A fitted model's guesses for materials that may not exist (not simulated directly):

GeOF2 in Pnna was studied in ML-r²SCAN + SOC, where its coefficient α of the linear-in-k spin splitting in the conduction band equals 0.000 eV Å.